Estimated by a model fitted to DFT

The Ga–K complex (Ga(C)–K(Si)) in 4H-carborundum [No. 186] was studied in ML-predicted HSE06, where its binding energy (energy cost of separating the pair) for Ga(C)⁻ + K(Si)²⁻ → (Ga(C)–K(Si))³⁻ equals 0.17 eV.